Approximate values from a learned model for possibly hypothetical materials

Calculations on SmInS3 (space group Pna2_1, #33) with ML-r2SCAN yield a largest thickness coupling k2 of 1.11 %.